ML-r2SCAN predicts that tetragonal Y<sub>6</sub>Zr<sub>3</sub>Ti<sub>12</sub>Zn<sub>2</sub>N<sub>17</sub> in I4/mmm, tetragonal has a modulus of rigidity of 126 GPa. ML-r2SCAN predicts that a dilute Nb solute in Pd in Fm-3m has a heat of solution ΔH<sub>sol</sub> from the pure element of -2.61 eV.